Estimated by a model fitted to DFT

1. polar orthorhombic HfO2, Na_Hf-Li_i pair: ML-estimated HSE06 (remark: shallow levels aren't counted) position of the -2/-4 level above the VBM 6.05 eV
2. ZnTe (F-43m), Mo migration by the vacancy mechanism, zinc-blende, on Zn's site, paired with a vacancy of Zn, charge +2: ML-HSE06 activation energy for migration 1.76 eV
3. diamond-cubic Ge (Fd-3m), S substituting for Ge paired with Sr on the Ge site: estimated HSE06 binding energy in the neutral charge state 2.31 eV
4. bulk 2H-WS2, manganese substituting for tungsten paired with silicon substituting for tungsten: ML-HSE06 binding energy of the complex formed via Mn_W(0) + Si_W(-1) → Mn_W–Si_W(-1) 0.6 eV
5. alpha-SnO (P4/nmm), 1NN complex of Lu at a site normally held by Sn with In substituting for Sn: ML-HSE06 (remark: shallow levels aren't counted) 0/-1 thermodynamic level (from VBM) 0.12 eV
6. silicon, complex of one Cl atom in an interstitial position and the Ag-on-Si substitution at nearest-neighbour separation: ML-HSE06 (remark: shallow levels aren't counted) thermodynamic +1/0 level above the valence band 0.38 eV
7. cubic GaP, nearest-neighbour pair of substitutional C on the P site and interstitial Li: ML-predicted HSE06 neutral-state association energy 2.72 eV
8. θ-Al2O3, Pd on interstitial sites in charge state +1: ML-predicted r2SCAN activation energy for migration 0.39 eV
9. monoclinic ZrO2, C on Zr's site next to Ti on Zr's site: estimated HSE06 binding energy with the Fermi level at the host's own trapped hole's level 0.3 eV
10. cubic BN, Zn on the B sublattice in the first coordination shell of the C_B substitutional defect: ML-estimated HSE06 pair binding energy (C_B(+1) + Zn_B(-1) → C_B–Zn_B(0)) 1.07 eV
11. quartz (SiO2) (P3221), first-neighbour pair formed by an extra Na atom between lattice sites and an interstitial K atom: ML-HSE06 pair binding energy at total charge +2 -0.96 eV
12. 4H-SiC, complex of an interstitial Mn atom and Lu at a site normally held by Si at nearest-neighbour separation: ML-HSE06 (remark: shallow levels aren't counted) transition level above valence band (0/-1) 2.62 eV
13. zinc-blende InP (F-43m), W occupying one In site and substitutional Mg on the In site side by side: surrogate HSE06 (remark: shallow levels aren't counted) transition level above valence band (+1/0) 0.96 eV
14. 2H-MoS2 (P63/mmc), Cl on the S sublattice adjacent to substitutional Ca on the Mo site: ML-predicted HSE06 fixed-charge binding energy (q = 0) 1.29 eV
15. ZrSiO4 (I41/amd), interstitial Sc with charge +1, zircon-type: ML-estimated r2SCAN migration barrier 0.28 eV
16. HfSiO4 (I41/amd), tantalum atom occupying a hafnium site paired with a vacancy on the silicon site: surrogate HSE06 (remark: shallow levels aren't counted) (-4/-5) level measured from the valence band maximum 7.11 eV
17. hexagonal La2O3 (P-3m1), nearest-neighbor pair of Na in place of one La atom and In on the La site: ML-estimated HSE06 (remark: shallow levels aren't counted) E(-2/-4) − E_VBM 4.87 eV
18. zinc-blende ZnS, Pd on interstitial sites, q = 0: ML-estimated r2SCAN migration barrier 0.57 eV
19. bixbyite Sc2O3, Al_Sc-Mn_i complex: ML-HSE06 (remark: shallow levels aren't counted) transition level for +4/+3 relative to the VBM 1.05 eV
20. orthorhombic YF3, Ge(i), q = 0: surrogate r2SCAN kinetic barrier to long-range diffusion 0.62 eV
21. β-Ga2O3, W on Ga's site next to interstitial H: ML-predicted HSE06 (remark: shallow levels aren't counted) location of ε(+3/+2) above the valence band edge 2.03 eV
22. beta-Si3N4, substitutional Nb on the Si sublattice paired with substitutional Si on the N sublattice: ML-HSE06 (remark: shallow levels aren't counted) -2/-3 charge-state transition energy above the VBM 5.58 eV
23. cubic GaSb, vacancy left by a missing Ga atom and O occupying one Sb site side by side: estimated HSE06 (remark: shallow levels aren't counted) thermodynamic 0/-1 level above the valence band 0.1 eV
24. AlN (P63mc), S migration by the vacancy mechanism, wurtzite, on N's site, paired with a vacancy of N, charge 0: ML-r2SCAN migration energy 5.13 eV